Values estimated by a neural network (not simulated directly).

| Formula | Symmetry | System | Method | Remark | Result |
|---|---|---|---|---|---|
| Y5Mg18Fe7Si13B3 | P-62m | - | ML-r²SCAN | - | bulk modulus B0 81 GPa |
| Sr6YRh(LuO3)6 | R-3 | - | ML-r²SCAN | without LO-TO splitting | highest Γ-point phonon frequency 657 cm⁻¹ |
| amorphous niobium lanthanum tantalum silicon oxide (Nb0.72La0.15Ta0.08Si0.05O2.325) | - | - | ML-r²SCAN | a learned potential made the glass | zero-frequency dielectric constant 21.5 |
| Al2Ge4O11 | P-1 | pair of Al_Ge and Ge_Al antisite defects, charge: 0 | ML-r²SCAN+rVV10 | - | formation energy of a pair of neighbouring anti-site defects 0.39 eV |